| Formula | Symmetry | Case | Theory | Remark | Result |
|---|---|---|---|---|---|
| tetragonal CuZrMg₂ | I4/mmm | (107) slab | ML-r2SCAN | - | E_vac − E_F 3.7 eV |
| GaAs(100)–AuAl₂ interface | - | - | ML-r2SCAN | - | interface energy per unit area 0.9 J/m² |
| tetragonal MoLi₄O₅ | P42₁2 | - | ML-r2SCAN | - | predicted band-gap energy 3.3 eV |
| rhombohedral In₄HgP₄S | R3m | cobalt incorporated on the indium sublattice, under the most favorable growth conditions for the defect | ML-r2SCAN+rVV10 with HSE06 band edges | further charges may be stable | formation energy ΔE_f with the Fermi level at the center of the bandgap 2.1 eV |
| amorphous Sc51Al25Si24 oxide | - | - | ML-r2SCAN with HSE06's shift | a learned potential made the glass; this method failed a lab check | predicted Tauc band gap 5.8 eV |
| tetragonal SnY₂Te | I4₁/amd | (100) slab | ML-r2SCAN | - | surface energy per unit area 0.6 J/m² |
| monolayer MoSSe (Se side down) on HfTe2 | - | - | ML-r2SCAN+rVV10 with HSE06 band edges | this method failed a lab check | n-type Schottky barrier height 1.2 eV |
| monoclinic MoBe₄TiN₆ | C2/c | carriers: holes | ML-HSE06 with spin-orbit coupling where it matters, averaged at 300 K, over all directions | - | avg. m_h* at the HSE06 level 0.7 m₀ |
| monoclinic Al₆Mg₅Rb₂C₂O₁₈ | P2₁/c | - | ML-HSE06 | - | ion-clamped dielectric constant 2.4 |
| monoclinic tungsten trioxide-structured WO₃(010) with a Sb(0001) overlayer | - | - | ML-r2SCAN+rVV10 | this method failed a lab check | ideal work of separation (W_sep) 0.4 J/m² |
| amorphous Ge₄₀In₃Se₅₇ | - | - | ML-r2SCAN+rVV10 | a learned potential made the glass | formation energy relative to the pure elements -0.2 eV/atom |
| Pm-3n W(110) on Ibam Ba2ZnBi2(010) | - | - | ML-r2SCAN+rVV10 | this method failed a lab check | separation work 1.8 J/m² |
| triclinic ordered CsHf₀.₇₅Ti₀.₂₅CuS₃ | P1̄ | temperature: 300 | ML-r2SCAN+rVV10 | - | lattice contribution to the thermal conductivity at 300 K (directional average, single isotope per element, r2SCAN + BTE) 1.1 W m⁻¹ K⁻¹ |
| rhombohedral RhAlO₃ | R3̄ | (011̄2) slab, from the bulk band edges | ML-r2SCAN | - | ionization potential (IP) 5.5 eV |
| orthorhombic ZrFBi | Pmmn | - | ML-r2SCAN | - | Drude plasma energy ħΩ_p 3.6 eV |
| CuZn2 | P21/m | neutral Cu vacancy, Cu-rich | ML-r2SCAN | - | energy of formation 0.4 eV |
| orthorhombic ordered Mg₀.₅Zn₀.₅S | Pna2₁ | - | ML-r2SCAN, without spin-orbit coupling, over all directions | - | conduction-band effective mass 0.24 m₀ |
| hexagonal Ho(101̄0) deposited on tetragonal BaTiO₃(100) | - | - | ML-r2SCAN+rVV10 | this method failed a lab check | separation work 3.1 J/m² |
| amorphous 67.5Al₂O₃–29.1SiO₂–3.4Y₂O₃ (mol%) | - | - | an ML model of a learned potential | - | mass density ρ_m 2.9 g/cm3 |
| amorphous Fe (density 3.324 g/cm³) | - | - | ML-r2SCAN+rVV10 | a learned potential made the glass | formation energy relative to the pure elements 0.4 eV/atom |
| monoclinic TiMgP₄O₁₂ | C2/c | - | ML-r2SCAN+U and HSE06 | - | ion-clamped dielectric constant 2.5 |
| TlAu2InTe4 | I222 | - | ML-r2SCAN | - | conduction-band effective mass 0.4 m₀ |
| orthorhombic perovskite-structured LaGaO₃(120) with an Ir(001) overlayer | - | - | ML-r2SCAN+rVV10 with HSE06 band edges | - | n-type Schottky barrier height 2.8 eV |
| LaTaO4 | P21/c | N on O's site, in the growth that favours it most | ML-r2SCAN with HSE06 band edges | further charges may be stable | formation energy ΔE_f with the Fermi level at the center of the bandgap 1.5 eV |